{"formula": "TiCo9Zn2", "sg": "P4/mmm, No. 123", "xc": "ML-r2SCAN", "absorption cross section per unit volume of a small sphere in water from 400 to 700 nm [μm²/μm³]": 12.9}
{"formula": "Ba2Mg2Ni", "sg": "C2/c, No. 15", "xc": "ML-r2SCAN", "absorption cross section per unit volume of a small sphere in water from 400 to 700 nm [μm²/μm³]": 24.4}